MgSrGaTaO6 (F-43m, No. 216) / ML-PBE0 / low-frequency dielectric constant 29.8
amorphous Sb89Al11 oxide / ML-DFT-r2SCAN (remark: a learned potential made the glass) / predicted bandgap with tail states 2.41 eV
amorphous Ga22Se64Si14 / ML-r2SCAN+D3 (remark: a learned potential made the glass) / predicted bandgap energy with band tails omitted 2.00 eV
(1 1 2)-oriented Mg2PbSnP4 surface (I-4, No. 82) / ML-DFT-r2SCAN / surface energy 0.75 J/m2
amorphous Bi32S68 / ML-r2SCAN+rVV10 (remark: a learned potential made the glass) / elastic modulus (E) 21.5 GPa
CaPt2Ge5 (Fdd2) / ML-DFT-r2SCAN / shear modulus of elasticity 32.1 GPa
amorphous Al2O3-HfO2-Y2O3 (45.4 mol% Al2O3 and 8.5 mol% Y2O3, balance HfO2) / ML-r2SCAN+rVV10 (remark: a learned potential made the glass) / formation energy per atom (E_form) -3.46 eV/atom
Zr4Mn9Co3Si24 (I212121) / ML-DFT-HSE06 / predicted E_gap 0.05 eV
SrLiScSe3 (Cmcm, No. 63) / ML-DFT-HSE06 / high-frequency relative permittivity 6.05
YPPb7S11 (I-4m2, No. 119) / ML-r2SCAN+rVV10 / predicted E_gap 1.25 eV
Ti3MoSb2O12 (R-3c) / ML-DFT-HSE06 / predicted E_gap 2.69 eV
La2Pd2Al3 (C2/m, No. 12) / ML-DFT-r2SCAN / Drude plasma energy ħΩ_p 3.59 eV
Zr3RuO8 (Immm, No. 71), one ruthenium and one zirconium atom with their lattice sites swapped, charge: 0 / ML-DFT-r2SCAN / energy required to interchange two atoms on nearby lattice sites 0.33 eV
amorphous SiO2-Ta2O5-Sc2O3-Al2O3 (22.9 mol% Ta2O5, 15.7 mol% Sc2O3 and 4.3 mol% Al2O3, balance SiO2) / an ML model of a learned potential / density 4.32 g/cc
(1 0 1)-oriented Sr2FeGe2O7 surface (P2_12_12, No. 18), from the bulk band edges / ML-r2SCAN+U / VBM depth below vacuum 4.18 eV
C2H5NaO6P2Zn (P2_1/c, No. 14), O-site As (AsO) / ML-r2SCAN+rVV10 with HSE06 band edges (remark: further charges may be stable) / ε(+/0) − E_v 2.07 eV